Surrogate-model predictions

crystal	space group	case	theory	remark	result
HfO2	Pca21	P on O's site next to interstitial Na	estimated HSE06 hybrid DFT	shallow levels aren't counted	(8+/6+) transition level above the valence band 1.13 eV
β-SiC	-	O–W defect pair (O_C–W_Si)	ML-estimated HSE06 hybrid DFT	shallow levels aren't counted	(+/0) donor level above the valence band 2 eV
quartz (SiO2)	P3221	Sr–Zr defect pair (Sr_Si–Zr_Si)	ML-predicted HSE06 hybrid DFT	shallow levels aren't counted	(−/2−) double acceptor level above the valence band 3.59 eV
corundum (Al2O3)	-	As–Cu defect pair (As_Al–Cu_i)	estimated HSE06 hybrid DFT	shallow levels aren't counted	(+/−) transition level above the valence band 5.4 eV